Within ML-r2SCAN+rVV10 with HSE06 band edges, the interface between Sc(0001) and AlF₃(112̄0) is found to have a barrier height ΦBn of 2.78 eV.
the interface between Pb(111) and MgTiO₃(0001) was studied in ML-r2SCAN+rVV10 with HSE06 band edges, where its barrier height ΦBn equals 1.84 eV.
the interface between Ni(111) and SrO-terminated SrTiO₃(001) was studied in ML-r2SCAN+rVV10 with HSE06 band edges, where its barrier height ΦBn equals 0.99 eV.
Within ML-r2SCAN+rVV10 with HSE06 band edges, the interface between NiAl(110) and ZnTiO₃(101̄4) is found to have a barrier height ΦBn of 1.16 eV.
Within ML-r2SCAN+rVV10 with HSE06 band edges, the interface between Hf(0001) and LaAlO₃(112̄0) is found to have a barrier height ΦBn of 0.96 eV.
the interface between Rh(001) and ZnAl₂O₄(001) was studied in ML-r2SCAN+rVV10 with HSE06 band edges, where its barrier height ΦBn equals 2.92 eV.
Within ML-r2SCAN+rVV10 with HSE06 band edges, the interface between Fe(110) and CaCO₃(101̄4) is found to have a barrier height ΦBn of 3.30 eV.
the interface between Al(001) and TiO2-terminated SrTiO₃(001) was studied in ML-r2SCAN+rVV10 with HSE06 band edges, where its barrier height ΦBn equals 0.05 eV.